ML-DFT (r2SCAN) predicts that TiB on diamond(001) has an interface energy of 3.4 J m⁻².
ML-DFT (r2SCAN) predicts that the Ni2Ge/F-terminated diamond(001) metal-semiconductor junction has an interface energy of -2.7 J m⁻².